Surrogate-model predictions:

RbMgP₂S₈ (space group Cc, #9) by ML-r²SCAN+rVV10 shifted to the HSE06 gap → predicted offset of the absorption onset above the band gap 0.093 eV
Mg₂In₂Se₅ (space group P3̄m1, #164) by ML-r²SCAN + spin-orbit coupling → r2SCAN-calculated gap including spin-orbit effects 0.99 eV